Machine-learning estimates, not calculations

According to surrogate r2SCAN+rVV10, indium(101) (I4/mmm) on copper germanium telluride (010) (Imm2) has a work of separation W_sep of 0.6 J m⁻². According to surrogate r2SCAN+rVV10, Co2FeAl(111) (Fm-3m) on osmium diphosphide (010) (Pnnm) (remark: this method failed a lab check: work of separation) has a work of separation W_sep of 3.5 J m⁻². According to surrogate r2SCAN+rVV10, platinum manganese (101) (P4/mmm) on silicon(100) (Fd-3m) (remark: this method failed a lab check: work of separation) has a work of separation W_sep of 2.8 J m⁻². At the surrogate r2SCAN+rVV10 level, TaMoN(001) (P4/nmm) on Sr2ZnN2(001) (I4/mmm) (remark: this method failed a lab check: work of separation) shows a work of separation W_sep of 1 J m⁻². At the surrogate r2SCAN+rVV10 level, Pm-3m RbAu(110) on P-3m1 Ba3MgNb2O9(10-12) shows a work of separation W_sep of 0.8 J m⁻². According to surrogate r2SCAN+rVV10, P42/mnm SnO2(110) on Fm-3m Rb2O(110) has a work of separation W_sep of 1.7 J m⁻². According to surrogate r2SCAN+rVV10, lead selenide (111) (Fm-3m) on silicon nitride (10-10) (P63/m) has a work of separation W_sep of 1.6 J m⁻². At the surrogate r2SCAN+rVV10 level, LaCuO3(01-12) (R-3c) on germanium dioxide (100) (P42/mnm) (remark: this method failed a lab check: work of separation) shows a work of separation W_sep of 0.9 J m⁻². At the surrogate r2SCAN+rVV10 level, Pa-3 MgSe2(100) on Pn-3m SiC2N4(100) shows a work of separation W_sep of 0.8 J m⁻². According to surrogate r2SCAN+rVV10, Fd-3m YRh2(111) on P63/mmc MoTe2(0001) (remark: this method failed a lab check: work of separation) has a work of separation W_sep of 1.5 J m⁻². According to surrogate r2SCAN+rVV10, silicon(100) (Fd-3m) on molybdenum disulfide (0001) (P63/mmc) has a work of separation W_sep of 0.7 J m⁻². At the surrogate r2SCAN+rVV10 level, thallium iodide (001) (Cmcm) on Na2HgO2(110) (I4/mmm) shows a work of separation W_sep of 0.5 J m⁻². At the surrogate r2SCAN+rVV10 level, strontium pyroborate (001) (P21/c) on palladium sulfide (110) (P42/m) shows a work of separation W_sep of 0.4 J m⁻². According to surrogate r2SCAN+rVV10, YNi2(111) (Fd-3m) on BaMg2As2(0001) (P-3m1) (remark: this method failed a lab check: work of separation) has a work of separation W_sep of 2.1 J m⁻². According to surrogate r2SCAN+rVV10, indium monoselenide (0001) (P63/mmc) on thorium dioxide (111) (Fm-3m) has a work of separation W_sep of 0.5 J m⁻². At the surrogate r2SCAN+rVV10 level, Co2MnGa(110) (Fm-3m) on sodium(100) (Im-3m) shows a work of separation W_sep of 1.3 J m⁻². At the surrogate r2SCAN+rVV10 level, C2/m TaAs2(20-1) on P-3m1 CaMg2Bi2(10-11) (remark: this method failed a lab check: work of separation) shows a work of separation W_sep of 0.8 J m⁻². At the surrogate r2SCAN+rVV10 level, Fd-3m Ge(100) on Fm-3m K2Se(111) shows a work of separation W_sep of 0.6 J m⁻². At the surrogate r2SCAN+rVV10 level, tantalum(100) (Im-3m) on nickel monoaluminide (110) (Pm-3m) shows a work of separation W_sep of 3.7 J m⁻². At the surrogate r2SCAN+rVV10 level, P213 ZrOS(100) on F-43m BeTe(110) shows a work of separation W_sep of 1.1 J m⁻². According to surrogate r2SCAN+rVV10, ScAlN2(100) (Pmc21) [wurtzite (11-20)] on TlAgTe(101) (Pnma) has a work of separation W_sep of 0.8 J m⁻². According to surrogate r2SCAN+rVV10, Mo(110) on TiSi-ended Ti5Si3(0001) (Mn5Si3 structure) (remark: this method has passed no lab check, and failed one on pairs that react) has a work of separation W_sep of 4.5 J m⁻². At the surrogate r2SCAN+rVV10 level, P63/mmc La(0001) on P42/mnm CrO2(100) shows a work of separation W_sep of 3.9 J m⁻². At the surrogate r2SCAN+rVV10 level, copper(110) (Fm-3m) on Cu6Sn5(110) (C2/c) shows a work of separation W_sep of 2.6 J m⁻².